tetragonal Ca1 Se2 Zn1 (P4/mbm, #127) by ML-r2SCAN+rVV10 → vibrational contribution to the free energy at 50 K 25 meV/atom
Ca2ZrN3 (P-1) by ML-r2SCAN → vibrational contribution to the free energy at 50 K 60 meV/atom